Surrogate-model predictions

ML-predicted r²SCAN+rVV10 predicts that hexagonal YCu5 (0001)/silicon carbide (110) [F-43m] (remark: this method failed a lab check: work of separation) has a work of separation per unit area of 3.3 J m-2.